Ba0.92Ni4Sb3.99Sn8.01 shows an ML-estimated isotropic shear modulus of around 37 gigapascals.